Estimates, from a fitted model

For each compound: ML-estimated linear expansion coefficient [ppm/K]; ML-estimated thermal conductivity λ [W/(cm K)]
RbCrSi₂O₆, 8.9 0.0345
CsAlGe2O6, 8.0 0.0259
Rb2HfCl6, 34.5 0.0088
KSrF₃, 23.3 0.0316
Pd₀.₉₅Ni₀.₀₅, 12.4 0.67
Fe3B4, 10.0 0.264
AgGa5S8, 8.3 0.0192
CeC, 9.1 0.106